Machine-learning estimates, not calculations

Crystal	Symmetry	System	Theory	Result
wurtzite AlN	P63mc	Ag on Al's site next to Lu on Al's site	ML-estimated HSE	binding energy (energy released on pairing) for (Ag_Al-Lu_Al)²⁻ from Ag_Al²⁻ + Lu_Al⁰ 0.13 eV
4H-carborundum	-	As dopant on a Si site neighboring a Te dopant on a Si site	ML-predicted HSE	binding energy (energy released on pairing) for (As_Si-Te_Si)²⁺ from As_Si⁺ + Te_Si⁺ -0.38 eV
sapphire (aluminum(III) oxide)	-	Lu dopant on an Al site neighboring a Te dopant on an O site	ML-estimated HSE	binding energy (energy released on pairing) for (Lu_Al-Te_O)⁴⁺ from Lu_Al⁰ + Te_O⁴⁺ 1.07 eV
argutite (germanium(IV) oxide)	-	B dopant on a Ge site neighboring a Hf dopant on a Ge site	ML-estimated HSE	binding energy (energy released on pairing) for (B_Ge-Hf_Ge)⁺ from B_Ge⁺ + Hf_Ge⁰ 0.51 eV
monoclinic hafnium(IV) oxide	-	interstitial Be neighboring interstitial H	surrogate HSE	binding energy (energy released on pairing) for Fermi level at the host's own trapped hole's level -0.31 eV